Properties predicted by machine learning (not first-principles results):

[ML-r²SCAN+rVV10] Ca (111)/KBr (001) interface (remark: this method failed a lab check): W_sep = 0.24 J m-2
[ML-r²SCAN+rVV10] Ni (001)/CoSi (001) interface (remark: this method failed a lab check): W_sep = 4.30 J m-2
[ML-r²SCAN+rVV10] Sb (0001)/Ti2N (111) interface (remark: this method failed a lab check): W_sep = 1.31 J m-2
[ML-r²SCAN+rVV10] Ir(001) on WC-ended W2C(110) (ζ-Fe2N structure) (remark: this method failed a lab check): W_sep = 5.40 J m-2
[ML-r²SCAN+rVV10] RuAl (110)/PtSi (011) interface (remark: this method failed a lab check): W_sep = 3.26 J m-2
[ML-r²SCAN+rVV10] Nb (110)/ZrSi2 (001) interface (remark: this method failed a lab check): W_sep = 3.94 J m-2
[ML-r²SCAN+rVV10] Tl(0001) on Si-ended CoSi(111) (FeSi structure) (remark: this method failed a lab check): W_sep = 1.59 J m-2
[ML-r²SCAN+rVV10] Rh (111)/VN (110) interface (remark: this method failed a lab check): W_sep = 4.00 J m-2
[ML-r²SCAN+rVV10] CuPd(110) on N-ended Ta2N(0001) (ε-Fe2N structure) (remark: this method failed a lab check): W_sep = 2.16 J m-2
[ML-r²SCAN+rVV10] Rh(111) on TaN(11−20) (ε-TaN structure) (remark: this method failed a lab check): W_sep = 3.01 J m-2
[ML-r²SCAN+rVV10] Ta(110) on TaSi2(0001) (C40 structure) (remark: this method failed a lab check): W_sep = 5.13 J m-2
[ML-r²SCAN+rVV10] Au (001)/Pd-ended PdCoO2 (0001) interface (remark: this method failed a lab check): W_sep = 3.46 J m-2
[ML-r²SCAN+rVV10] In (101)/SnO2 (110) interface (remark: this method failed a lab check): W_sep = 1.33 J m-2
[ML-r²SCAN+rVV10] CuZn(110) on InTaO4(010) (wolframite structure) (remark: this method failed a lab check): W_sep = 1.18 J m-2
[ML-r²SCAN+rVV10] K (110)/ZrSiO4 (101) interface (remark: this method failed a lab check): W_sep = 0.86 J m-2
[ML-r²SCAN+rVV10] Sr (001)/BaO-ended BaZrO3 (001) interface (remark: this method failed a lab check): W_sep = 0.73 J m-2
[ML-r²SCAN+rVV10] CuPd (110)/Al-ended V2AlC (0001) interface (remark: this method failed a lab check): W_sep = 3.98 J m-2
[ML-r²SCAN+rVV10] TiN(001) on HfO2(−111) (baddeleyite structure) (remark: this method failed a lab check): W_sep = 1.26 J m-2
[ML-r²SCAN+rVV10] Al3Sc(111) on N-ended Ta2N(−12−11) (ε-Fe2N structure) (remark: this method failed a lab check): W_sep = 2.88 J m-2
[ML-r²SCAN+rVV10] Ag (111)/HfSi2 (101) interface (remark: this method failed a lab check): W_sep = 2.11 J m-2
[ML-r²SCAN+rVV10] CuPd (110)/Ta3N5 (011) interface (remark: this method failed a lab check): W_sep = 1.74 J m-2
[ML-r²SCAN+rVV10] NiAl(110) on B-ended NbB2(0001) (aluminium diboride structure) (remark: this method failed a lab check): W_sep = 3.40 J m-2
[ML-r²SCAN+rVV10] Fe (110)/BeAl2O4 (100) interface (remark: this method failed a lab check): W_sep = 1.96 J m-2
[ML-r²SCAN+rVV10] Ir (001)/ZnTiO3 (10−14) interface (remark: this method failed a lab check): W_sep = 1.66 J m-2
[ML-r²SCAN+rVV10] Al (111)/NbB (010) interface (remark: this method failed a lab check): W_sep = 3.82 J m-2
[ML-r²SCAN+rVV10] Cd (0001)/Bi2O3 (−101) interface (remark: this method failed a lab check): W_sep = 0.49 J m-2
[ML-r²SCAN+rVV10] Zn(0001) on LaInO3(010) (orthorhombic perovskite structure) (remark: this method failed a lab check): W_sep = 1.84 J m-2
[ML-r²SCAN+rVV10] Cu (111)/Hf-ended SrHfO3 (010) interface (remark: this method failed a lab check): W_sep = 1.17 J m-2
[ML-r²SCAN+rVV10] Ru (0001)/La2SiO5 (−101) interface (remark: this method failed a lab check): W_sep = 1.25 J m-2
[ML-r²SCAN+rVV10] Cd(0001) on LiF(001) (rock salt structure) (remark: this method failed a lab check): W_sep = 0.29 J m-2
[ML-r²SCAN+rVV10] RuAl (110)/Ti2N (101) interface (remark: this method failed a lab check): W_sep = 3.50 J m-2
[ML-r²SCAN+rVV10] Au (001)/Ca-ended CaSnO3 (010) interface (remark: this method failed a lab check): W_sep = 0.85 J m-2